Machine-learning estimates, not calculations

When a C dopant on a S site complexed with a La dopant on a Zn site in sphalerite (ZnS) is calculated with ML-estimated HSE06 (remark: shallow levels aren't counted), the (+/0) defect level above the top of the valence band is 0.66 eV.
When Ge on Sr's site next to W on Sr's site in tetragonal SrTiO3 (I4/mcm) is calculated with surrogate HSE06 (remark: shallow levels aren't counted), the (5+/4+) defect level above the top of the valence band is 2.07 eV.
When a Ge dopant on a Zr site complexed with a Lu dopant on a Zr site in monoclinic ZrO2 (P2_1/c, No. 14) is calculated with ML-predicted HSE06 (remark: shallow levels aren't counted), the (0/-) defect level above the top of the valence band is 0.87 eV.
We ran surrogate HSE06 on a C dopant on a B site complexed with a Li dopant on a B site in c-BN (remark: shallow levels aren't counted) and found that its (0/-) defect level above the top of the valence band is 1.12 eV.
We ran surrogate HSE06 on Li on Ga's site next to interstitial N in wurtzite GaN (P63mc) (remark: shallow levels aren't counted) and found that its (0/-) defect level above the top of the valence band is 1.58 eV.
We ran ML-HSE06 on a C dopant on a Hf site complexed with a Cu interstitial in monoclinic HfO2 (P2_1/c, No. 14) (remark: shallow levels aren't counted) and found that its (+/-) defect level above the top of the valence band is 3.66 eV.
We ran ML-estimated HSE06 on a N dopant on an O site complexed with a Zn dopant on a La site in A-type La2O3 (remark: shallow levels aren't counted) and found that its (2+/+) defect level above the top of the valence band is 2.13 eV.
When Ga on the As site complexed with a Mg dopant on a Ga site in GaAs is calculated with ML-HSE06 (remark: shallow levels aren't counted), the (-/2-) defect level above the top of the valence band is 1.11 eV.
When a C interstitial complexed with a Li interstitial in rutile SnO2 (P4_2/mnm, No. 136) is calculated with ML-HSE06 (remark: shallow levels aren't counted), the (5+/3+) defect level above the top of the valence band is 1.36 eV.
We ran ML-predicted HSE06 on an Y dopant on an In site complexed with a Ga-site vacancy in InGaZnO4 (P2/m, No. 10) (modeled as an ordered alloy) (remark: shallow levels aren't counted) and found that its (+/0) defect level above the top of the valence band is 0.63 eV.
When N on O's site next to interstitial Cr in cubic Sc2O3 (Ia-3) is calculated with ML-estimated HSE06 (remark: shallow levels aren't counted), the (3+/2+) defect level above the top of the valence band is 1.18 eV.
We ran ML-predicted HSE06 on a Be dopant on a W site complexed with a C dopant on a S site in 2H-WS2 (remark: shallow levels aren't counted) and found that its (0/-) defect level above the top of the valence band is 0.64 eV.